Output of a DFT surrogate for real and hypothetical materials:

We ran ML-r2SCAN+rVV10 on Sr$_{15}$Se$_{8}$S$_{4}$O$_{3}$ [I$\bar{4}$m2] and found that its phonon contribution to the Helmholtz free energy (T = 100 K) is 22.8 meV per atom.
When Sr$_{3}$HfCo$_{2}$P$_{4}$ [R$\bar{3}$m] is calculated with ML-r2SCAN, the mean atomic volume is 20.8 Å³/atom.
We ran ML-r2SCAN on Ni$_{8}$B$_{2}$As [C2/m] and found that its total DOS at the Fermi energy is 0.577 per eV per atom.
When Y6InS5 [C2/m] is calculated with ML-r2SCAN, the lowest principal unscreened plasma frequency is 3.63 eV.
When Nd$_{3}$Hf$_{2}$Al$_{6}$V$_{12}$Ge$_{18}$ [P1] is calculated with ML-r2SCAN, the C13 is 56 GPa.
We ran ML-r2SCAN on Mg$_{2}$TaN$_{3}$ [Cmc2$_{1}$] and found that its largest thin-film piezoelectric coefficient e$_{31}$,f is 1.74 C/m2.
When Cu$_{4}$Al [Imma] is calculated with ML-r2SCAN, the ω$_{p}$,min is 7.14 eV.
When BaPdSiSb [Cmcm] is calculated with ML-r2SCAN+rVV10, the root mean square (RMS) electron velocity on the Fermi surface is 6.31 ×10⁵ m/s.